ML-r2SCAN predicts that the K_Sc + Sc_K antisite pair in Cs₃K₂O₁₀P₅Sc₂ (space group P-1, triclinic) (charge: 0) has an energy to exchange two nearby atoms of 2.27 eV.

ML-r2SCAN+rVV10 with HSE06 band edges gives Os(0001) on GeO2(110) (rutile structure) an electron barrier of 1.15 eV.

ML-r2SCAN+rVV10 with HSE06 band edges gives cubic YPtSb (110) on a hexagonal MoTe₂ (0001) substrate a valence offset (film less substrate) of 1.10 eV.

ML-r2SCAN predicts that W₃Si on amorphous HfO₂ (remark: a learned potential made the glass) has a unrelaxed work of separation of 2.08 J/m².

ML-r2SCAN+rVV10 predicts that AgRbSe₃Th (space group Cmcm, orthorhombic) has a mean electron mass of 1.18 m_e.

ML-r2SCAN gives amorphous Hf46Sc31Lu23 oxide (remark: a learned potential made the glass) a static dielectric constant of 18.5.

ML-r2SCAN+D3 gives Se₀.₈₂Ge₀.₁₂Te₀.₀₆ glass (remark: a learned potential made the glass) a formation energy of -0.01 eV/atom.

ML-r2SCAN gives CsO₆SbTi₂ (space group P6₃, hexagonal) a mean electron mass of 4.8 m_e.

ML-HSE06 gives CsH₄N₂Na (space group Pm, monoclinic) a predicted band gap of 3.34 eV.

ML-r2SCAN+U predicts that Al₂BeO₉Ta₂ (space group Cc, monoclinic) (remark: without LO-TO splitting) has a top optical phonon of 960 cm-1.

ML-HSE06 with spin–orbit coupling predicts that the Al₀.₆₂₅In₀.₃₇₅As–In₀.₃₁₂₅Al₀.₅₆₂₅Ga₀.₁₂₅As heterointerface, strained to AlAs (001) (remark: this method failed a lab check) has a hole barrier from the first layer into the second of -0.01 eV.

ML-HSE06 with spin–orbit coupling predicts that the ZnSe–Al₀.₆₈₇₅In₀.₃₁₂₅P heterointerface, strained to GaAs (110) (remark: this method failed a lab check) has a hole barrier from the first layer into the second of -0.21 eV.

ML-r2SCAN gives the (100) facet of CaO₄RhSc (space group Pnma, orthorhombic) a surface energy of 1.49 J/m2.

ML-r2SCAN predicts that Hf3Zn3C (space group Fd-3m) (remark: without LO-TO splitting) has a top optical phonon of 589 cm-1.

ML-r2SCAN+rVV10 with HSE06 band edges predicts that P21/c Mg3P2O8(011) on R3m Sb2TeSe2(0001) has a valence offset (film less substrate) of -3.99 eV.

ML-r2SCAN gives InP (110) covered by Zr₅Ge₃ an interface energy of -0.12 J/m².

ML-r2SCAN gives Y5Sn3 on GaP(001) an interface energy of -0.69 J/m².

ML-HSE06 gives NH₄CuF₃ (ammonium trifluorocuprate(II)) (space group Pna2₁, orthorhombic) an electronic permittivity of 2.38.

ML-r2SCAN predicts that an amorphous SiO₂–HfO₂ dielectric stack incorporating a layer of Ac–Lu–O with cation fractions of 50% Ac and 50% Lu (remark: a learned potential made the glass; this method failed a lab check; the HfO2 is largely crystalline) has a threshold shift of -0.428 V.

ML-r2SCAN predicts that largely disordered NbPt on amorphous Al₂O₃ (remark: a learned potential made the glass) has a unrelaxed work of separation of 3.03 J/m².

ML-r2SCAN predicts that a neutral nitrogen vacancy defect in Ba₂NZn (space group P-3, trigonal) (under nitrogen-rich conditions) has a defect formation energy of 1.40 eV.

ML-HSE06 gives Cl₆Ti₂Tl (space group C2/m, monoclinic) a predicted band gap of 1.01 eV.

ML-r2SCAN+rVV10 predicts that La₀.₄₃Hf₀.₃Zr₀.₂₇O₁.₇₈ glass (remark: a learned potential made the glass) has a density of 6.92 g/cm³.

ML-r2SCAN gives zirconium hafnium tantalum oxynitride glass (Hf/(Zr+Hf+Ta) = 0.2, Ta/(Zr+Hf+Ta) = 0.14, N/(N+O) = 0.5) (remark: a learned potential made the glass) a static dielectric constant of 28.6.

ML-HSEsol predicts that CdHgTe₂ (space group R3m, rhombohedral) (remark: without LO-TO splitting) has a top optical phonon of 148 cm-1.

ML-r2SCAN predicts that N₃ScW (space group C2/c, monoclinic) has an energy of formation of -1.14 eV/atom.

ML-r2SCAN+rVV10 predicts that the MnP-structured NiSi (011)–Al (001) interface (remark: this method failed a lab check) has a work of separation of 2.36 J/m².

ML-r2SCAN gives a neutral Au vacancy in Ba2AuIn2 (space group C2/m) (Au-rich) a defect formation energy of 1.58 eV.

ML-HSE06 predicts that Se₀.₄₂Ge₀.₃₁Ga₀.₁₄As₀.₁₃ glass (remark: a learned potential made the glass) has a predicted gap without tail states of 1.86 eV.

ML-r2SCAN predicts that Si₃Y₂ (space group Pnma, orthorhombic) has a plasma frequency of 2.50 eV.

ML-r2SCAN+U predicts that the (001) facet of Ca₃Mg₃O₅₀V₂₀ (space group P-42m, tetragonal) has an ionization energy of 4.99 eV.

ML-r2SCAN predicts that MgTi on amorphous ZrO2 (remark: a learned potential made the glass) has a unrelaxed work of separation of 2.71 J/m².